Estimates, from a fitted model

Table. ML-estimated highest zone-centre phonon frequency [cm⁻¹].
Y3InN is 390
CoS5Ta2 is 420
Rb2TiF6 (rubidium hexafluorotitanate(IV)) is 640
Sn2Sr3 is 160
Ba2Fe0.2Ni0.8TeO6 is 750
EuO0.8S0.2 is 260
Eu3Ga5Se12 is 280
Hf0.008Ti0.992GeO4 (I4_1/amd, no. 141) is 870
CuNa2O8W2 is 950
AgO8Te2Yb is 830
C2FeK2O6 is 1400
AgGeNO is 920
As2PtC2 (P-3m1) is 1400
BaO3Sm (C2/c, no. 15) is 600
As3H21La2 is 2200
Ag6Cl6OsS6Te2 is 430